Estimates for ideal, clean interfaces

Compound, Method, Remark, Work of separation [J/m²]
Pt(110) on top of LiNbO2(0001), surrogate r²SCAN+rVV10, this method failed a lab check: work of separation, 1.47
TiGe2(010) on top of V5Si3(110), surrogate r²SCAN+rVV10, -, 3.52
CrSi2(10-10) on top of CaS(100), surrogate r²SCAN+rVV10, -, 1.03
Pt3Ge2(100) on top of MgBe2N2(0001), surrogate r²SCAN+rVV10, this method failed a lab check: work of separation, 1.34
YPd3(111) on top of CrGeTe3(0001), surrogate r²SCAN+rVV10, this method failed a lab check: work of separation, 1.27
TaB2(0001) on top of PtSb(10-10), surrogate r²SCAN+rVV10, -, 3.26
P-3m1 Cs2PtC2(10-10) on F-43m GaP(100), surrogate r²SCAN+rVV10, -, 0.51
ZrSiSe(001) on top of HfMo2(100), surrogate r²SCAN+rVV10, -, 2.5
ScSe(100) on top of IrP3(100), surrogate r²SCAN+rVV10, this method failed a lab check: work of separation, 2.33
SrSn(001) on top of Os(10-11), surrogate r²SCAN+rVV10, -, 2.57
VB2(10-11) on top of CaMg2N2(10-11), surrogate r²SCAN+rVV10, this method failed a lab check: work of separation, 1.05
LiTl(100) on top of TiO2(101) (I41/amd), surrogate r²SCAN+rVV10, this method failed a lab check: work of separation, 1.62
GaAs(110) on top of V2MoO8(010), surrogate r²SCAN+rVV10, -, 0.92
Ti9Se2(010) on top of Ag(110), surrogate r²SCAN+rVV10, -, 1.82
ZrRh3(111) on top of Ti2InN(0001), surrogate r²SCAN+rVV10, -, 5.26
film of CuAu(101) on SiO2(101) (α-cristobalite type), surrogate r²SCAN+rVV10, this method failed a lab check: a work of adhesion's change between two substrates, 0.4
CoGe(110) on top of PtCoO2(01-12), surrogate r²SCAN+rVV10, -, 2.47
BiI3(0001) on top of AlP(111)A, surrogate r²SCAN+rVV10, -, 0.75
Nb3Se4(10-10) on top of ZnTe(110), surrogate r²SCAN+rVV10, this method failed a lab check: work of separation, 0.7
WC(10-11) on top of Cd(10-11), surrogate r²SCAN+rVV10, -, 2.42
Mn2Au(001) on top of ZnSnF6(11-20), surrogate r²SCAN+rVV10, this method failed a lab check: work of separation, 1.6
LaLuO3(100) on top of ZnSe(110), surrogate r²SCAN+rVV10, -, 1.18
Rh(111) on top of OsAl2(110), surrogate r²SCAN+rVV10, this method failed a lab check: work of separation, 5
film of Rh(001) on molybdite-structured MoO3(100), surrogate r²SCAN+rVV10, this method failed a lab check: a work of adhesion's change between two substrates, 1.32